Surrogate-model predictions

crystal	case	theory	result
Si	complex formed by substitutional selenium and interstitial iron	ML-predicted DFT-HSE06	E$_{bind}$ for Se$_{\mathrm{Si}}$ (q = +1) + Fe$_{\mathrm{i}}$ (q = +1) -> (Se$_{\mathrm{Si}}$–Fe$_{\mathrm{i}}$) (q = +2) (positive if bound) 0.16 eV
baddeleyite-type HfO$_{2}$	complex formed by interstitial copper and interstitial lithium	estimated DFT-HSE06	E$_{bind}$ for neutral defects (positive if bound) 1.39 eV